Learned estimates of DFT results for known or invented materials

formula	method	hole barrier from the film into the substrate [eV]
SrTiO3(100) with a ScAuSn(110) overlayer, coincidence cell 4	ML-r²SCAN+rVV10 with HSE06 band edges	3.37
Fd-3m MgSc2S4(110) on I-42d ZnCN2(100)	ML-r²SCAN+rVV10 with HSE06 band edges	0.40
ZnSe(110) with a SrCuAs(10-12) overlayer	ML-r²SCAN+rVV10 with HSE06 band edges	1.81
TiO2(110) (P4_2/mnm) with a Bi12GeO20(110) overlayer	ML-r²SCAN+rVV10 with HSE06 band edges	0.74